Compound  Space group  Case  Method  Remark  Result
CdTe–Cd₀.₁₈₇₅Mg₀.₈₁₂₅Se₀.₉₃₇₅Te₀.₀₆₂₅ heterointerface, coherently strained to (001)-oriented CdTe  -  -  ML-HSE06 + spin-orbit coupling  this method failed a lab check  hole barrier from the first layer into the second 0.85 eV
1L-PtSe₂ supported on NbC (100)  -  -  ML-r2SCAN+rVV10 with HSE06 band edges  this method failed a lab check  electron barrier 0.55 eV
HgGa₂S₄  R3c  -  ML-r2SCAN+rVV10  -  bulk modulus 37.1 GPa
Ga₄Co₉Ni₉Ge₂  Pca2₁  -  ML-r²SCAN  -  bulk modulus 193 GPa
Rb₃AsO₃  P2₁3  (100) face  ML-r²SCAN  -  surface energy 0.27 J/m²
a-Sb₂₉Se₅₉S₁₂  -  -  ML-r²SCAN  a learned potential made the glass  static dielectric constant 22.2
RaSrY4O8  Pmc21  -  ML-PBE0  -  electronic permittivity 3.72
SrGeAs2  I-42d  -  ML-r2SCAN+rVV10  -  mean electron effective mass 0.41 electron masses
YRe₄B₄  I4/mmm  -  ML-r²SCAN  -  shear modulus 139 GPa
In  Fm-3m  dilute Ti solute  ML-r²SCAN  -  heat of solution from its element 0.28 eV
Zn₂SnO₄  I-42m  -  ML-r²SCAN  -  electronic permittivity 3.89
K3Cd2ZnF9  P-3m1  -  ML-GW (G0W0@r2SCAN)  -  predicted band gap 7.25 eV
Sr₆Sn₂O  P2₁/c  (010) face  ML-r²SCAN  -  ionization potential 1.94 eV
Fe₃Al/amorphous Al₂O₃  -  -  ML-r²SCAN  a learned potential made the glass  unrelaxed work of separation 1.83 J/m²
Zr  P63/mmc  dilute La solute  ML-r²SCAN  -  heat of solution from its element 0.73 eV
C₈H₁₀BCrO₁₀  C2/m  -  ML-r2SCAN+rVV10  -  shear modulus 11.0 GPa
Si₀.₉₃₇₅Sn₀.₀₆₂₅–GaAs₀.₄₃₇₅Sb₀.₅₆₂₅ heterointerface, coherently strained to (110)-oriented GaAs  -  -  ML-HSE06 + spin-orbit coupling  this method failed a lab check  electron barrier from the first layer into the second 0.34 eV
Pt₃Sn (111) bonded to TaN (10−10) (tungsten carbide structure)  -  -  ML-r2SCAN+rVV10  this method failed a lab check  work of separation 1.86 J/m²
LaLiOSe  P4/nmm  -  ML-r²SCAN  -  hole mass 0.94 m_e
Ta8Ru  I4/mmm  (001) surface  ML-BEEF-vdW, on RPBE's structures  -  adsorption energy of H by BEEF-vdW -0.73 eV
HfCu5Au6  P-3m1  -  ML-r²SCAN  -  predicted band gap 0.00 eV
MgZn₃Te₄  Pmc2₁  -  ML-r2SCAN+rVV10  -  bulk modulus 48.0 GPa
H₂₄C₂₂S₁₁O₁₂  P-1  (001) face  an ML model of the study of adsorption in HSE06 (starting from r2SCAN's structures)  -  adsorption energy of OH by HSE06 1.31 eV
Pd3K2  Cmcm  -  ML-r²SCAN  -  resistivity at 300 K 29.6 μΩ cm